{"compound": "Li4HfTi2O9", "space_group": "P1, No. 1", "method": "ML-r2SCAN+rVV10", "heat of formation [eV atom⁻¹]": -2.8}
{"compound": "Mg2NiGe", "space_group": "P2_1/m, No. 11", "method": "ML-r2SCAN", "heat of formation [eV atom⁻¹]": -0.2}
{"compound": "(NH4)2Cu(OsO3F)2·2H2O", "space_group": "C2/m, No. 12", "method": "ML-HSE06", "optical permittivity ε_opt": 3.1}
{"compound": "amorphous niobium tantalum titanium oxide (Nb0.56Ta0.28Ti0.16O2.42)", "method": "ML-r2SCAN+rVV10", "remark": "a learned potential made the glass", "volumetric mass density [g/cm³]": 5.1}
{"compound": "YH2 contact on AlN(000-1)", "method": "ML-r2SCAN with HSE06 band edges", "remark": "this method failed a lab check", "n-type barrier height [eV]": 2.4}
{"compound": "F-43m InP(110) on P-4m2 AlInAs2(112) [zincblende (110)]", "method": "ML-r2SCAN+rVV10 with HSE06 band edges", "valence-band offset (InP minus AlInAs2) [eV]": -0.3}
{"compound": "LaCoZnGa2 (001) surface", "space_group": "P4/mmm, No. 123", "method": "an ML model of the study of adsorption in HSE06 (starting from r2SCAN's structures)", "adsorption energy E_ads of OH calculated with the HSE06 hybrid functional [eV]": -1.5}
{"compound": "Ca2SmZn2Ag4", "space_group": "P-3m1, No. 164", "method": "ML-r2SCAN", "heat of formation [eV atom⁻¹]": -0.2}
{"compound": "BaPdPu2S4", "space_group": "Cmcm, No. 63", "method": "ML-HSE06", "estimated band-gap energy [eV]": 0.4}
{"compound": "Mg2CrFeO6", "space_group": "P2_1/c, No. 14", "method": "ML-r2SCAN+U and HSE06", "static k value": 38}
{"compound": "a-Zr28.7Ca5.8Y4.3O44.7N16.5", "method": "ML-r2SCAN+rVV10", "remark": "a learned potential made the glass", "volumetric mass density [g/cm³]": 5.1}
{"compound": "Bi2CuSi4O12", "space_group": "P-1", "method": "ML-r2SCAN", "remark": "without LO-TO splitting", "top zone-centre optical mode [cm-1]": 1122}
{"compound": "rhombohedral NaErS2(10-14)/cubic GaSb(111)A heterojunction", "method": "ML-r2SCAN+rVV10 with HSE06 band edges", "remark": "4f levels left out", "valence-band offset (NaErS2 minus GaSb) [eV]": -2.5}
{"compound": "Mg4CdZnSbAs3 (10-11) surface", "space_group": "P3m1, No. 156", "method": "ML-r2SCAN+rVV10", "E_surf [J m⁻²]": 0.7}
{"compound": "CaThPd", "space_group": "R-3m, No. 166", "method": "ML-r2SCAN+rVV10", "modulus of elasticity in shear [GPa]": 15}
{"compound": "NbRh3 contact on ZnS(001)", "method": "ML-r2SCAN", "interface energy per unit area [J m⁻²]": 1.1}
{"compound": "Cu2WO4", "space_group": "P-1, No. 2", "system": "Cl dopant on an O site", "method": "ML-r2SCAN with HSE06 band edges", "remark": "further charges may be stable", "(0/1-) acceptor level above the valence band [eV]": 1.9}
{"compound": "Na4In3GaGe8", "space_group": "P2_12_12_1, No. 19", "system": "temperature: 300", "method": "ML-r2SCAN+rVV10", "isotopically pure average lattice thermal conductivity at 300 K (r2SCAN, BTE) [W/mK]": 1.0}
{"compound": "Ag2ClGaF6", "space_group": "C2/m, No. 12", "method": "ML-r2SCAN", "static k value": 10}
{"compound": "Ce2Co12P7", "space_group": "P-6, No. 174", "method": "ML-r2SCAN", "average linear thermal expansivity at T = 300 K [×10⁻⁶ K⁻¹]": 10}
{"compound": "MgBe4Te5", "space_group": "I-4m2", "method": "ML-HSE06", "optical permittivity ε_opt": 6.4}
{"compound": "Mg3Ga2N4", "space_group": "C2/c", "system": "Mg and Ga on each other's sites, charge: 0", "method": "ML-r2SCAN", "site-exchange energy for two neighboring atoms [eV]": 1.1}
{"compound": "bilayer PdSeS", "method": "ML-r2SCAN+rVV10", "remark": "this method failed a lab check", "interlayer separation energy [J m⁻²]": 0.41}
{"compound": "WMoSe3S", "space_group": "Pmmm, No. 47", "system": "pair of W_S and S_W antisite defects, charge: 0", "method": "ML-r2SCAN", "site-exchange energy for two neighboring atoms [eV]": 7.4}
{"compound": "TaV electrode on a-ZrO2, interfacial oxygen 2 nm⁻²", "method": "ML-r2SCAN", "remark": "a learned potential made the glass; this method failed a lab check", "effective work function of the metal on the dielectric [eV]": 3.9}
{"compound": "Li(110) on ZnO(11−20) (wurtzite structure)", "method": "ML-r2SCAN+rVV10", "remark": "this method failed a lab check", "work of separation (WoS) [J m⁻²]": 1.9}
{"compound": "Ra3BF9", "space_group": "Pnma, No. 62", "system": "K dopant on a Ra site, at the allowed chemical potentials that minimize its formation energy", "method": "ML-r2SCAN with HSE06 band edges", "remark": "further charges may be stable", "defect formation energy at mid-gap [eV]": -1.7}
{"compound": "I4/mcm Mo5Si3(101) on P4/nmm BaZrN2(001)", "method": "ML-r2SCAN+rVV10 with HSE06 band edges", "remark": "this method failed a lab check", "n-type barrier height [eV]": 0.2}
{"compound": "Rb2Mn2In3Ga6Sb11", "space_group": "I-4m2, No. 119", "system": "As dopant on a Sb site, at the allowed chemical potentials that minimize its formation energy", "method": "ML-r2SCAN+rVV10 with HSE06 band edges", "remark": "further charges may be stable", "defect formation energy at mid-gap [eV]": 0.0}
{"compound": "KTaxNb1−xO3 (x = 0.25)/Ba0.5Ca0.5Zr0.25Hf0.75O3 heterojunction, coherently strained to (001)-oriented KTaO3", "method": "an ML model of a dielectric-dependent hybrid with spin–orbit coupling", "remark": "this method failed a lab check", "conduction-band offset (Ba0.5Ca0.5Zr0.25Hf0.75O3 minus KTa0.25Nb0.75O3) [eV]": 2.5}
{"compound": "ZnSe", "space_group": "P-4", "system": "(001) surface", "method": "ML-r2SCAN", "E_surf [J m⁻²]": 0.5}
{"compound": "Ca4ZnHgF12", "space_group": "P3, No. 143", "method": "ML-r2SCAN+U", "modulus of elasticity in shear [GPa]": 37}